A fitted model's guesses for real and hypothetical materials (not calculations)

compound	space group	theory	hole mass [m_e]
ZnScGaO4	P21/m, monoclinic	ML-r²SCAN	2.0
C7H3N2O6Rb	C2/c, monoclinic	ML-r²SCAN+rVV10	11
C8H8Br2Bi2OSSe	P-1, triclinic	ML-r²SCAN+rVV10	4
CaBeI4	Pnma, orthorhombic	ML-r²SCAN+rVV10	1.8
Ca2CrO4Cl	Pbcm	ML-r²SCAN+U	15
(NS2)(SbBr6)	C2/m, monoclinic	ML-r²SCAN+rVV10	2.6
NbOs2O6	P42nm, tetragonal	ML-r²SCAN+U	1.9
V2CoRhSi2	Pm	ML-r²SCAN	1.5
La2Li2AsPF2	P4mm, tetragonal	ML-r²SCAN	0.6
HgAs8PtSe7	C2/m, monoclinic	ML-r²SCAN+rVV10	0.6
NaAlGeSe4	I222	ML-r²SCAN+rVV10	1.1
BaEu2Te3	P-3m1, trigonal	ML-r²SCAN+rVV10	6